Values estimated by a neural network for possibly hypothetical materials

Q: What does ML-r²SCAN give for LuInAl4 (Fm-3m)?
A: The bulk resistivity at room temperature is 13.8 μΩ·cm.

Q: What does ML-r²SCAN give for amorphous 57.5In₂O₃–17.3GeO₂–12.6MgO–12.6ZnO (mol%) (remark: a learned potential made the glass)?
A: The static relative permittivity εr is 14.8.

Task: estimate the ML-r²SCAN result for La₃B₂N₃(100) (P2/m).
Answer: surface formation energy 1.04 J m-2

Q: What does ML-HSE06 give for amorphous Ge64Al29Ti7 oxynitride with 20% N (remark: a learned potential made the glass)?
A: The predicted E_gap (incl. tail states) is 3.69 eV.

Task: estimate the ML-r²SCAN result for SrCa2Ge6N6 (R3).
Answer: isotope-pure κph at T = 300 K, averaged over directions (BTE, r2SCAN) 2.93 W/m·K

Q: What does ML-r²SCAN+rVV10 give for amorphous 56.2ZnO–31.5SnO₂–12.4Ga₂O₃ (mol%) (remark: a learned potential made the glass)?
A: The Young's modulus E is 110 GPa.

Q: What does ML-r²SCAN+rVV10 give for SnTlS₃(0001) (P3̄1m)?
A: The surface formation energy is 0.15 J m-2.

Q: What does ML-r²SCAN give for Au₄Pt₂₇ZnMn₂Ti₂ (P4/mmm)?
A: The bulk modulus B is 235 GPa.

Q: What does ML-r²SCAN give for Rh₇Sn₉AgGa₁₄La₂ (Cmcm)?
A: The predicted bandgap energy is 0.00 eV.

Q: What does ML-r²SCAN+rVV10 give for PtTe/ML PdSe₂?
A: The unrelaxed W_sep is 0.32 J m-2.

Task: estimate the ML-r²SCAN result for NiFeSb₆ (Pn3̄).
Answer: formation enthalpy -0.07 eV per atom

Task: estimate the ML-r²SCAN+rVV10 result for Ga₂P₂Se₆(101̄) (Pc).
Answer: surface formation energy 0.25 J m-2

Task: estimate the ML-r²SCAN0 result for ordered Na₀.₅Li₀.₅PdIO₆ (R3).
Answer: ε∞ 4.51

Q: What does ML-HSE06 give for Ti8H10Cl2O4Pb2 (P21/c)?
A: The predicted bandgap energy is 0.11 eV.

Q: What does ML-r²SCAN give for Fe5AlS8 (P3m1)?
A: The formation enthalpy is -0.62 eV per atom.

Task: estimate the ML-HSE06 result for NaAcUO5 (C2/c).
Answer: predicted bandgap energy 3.97 eV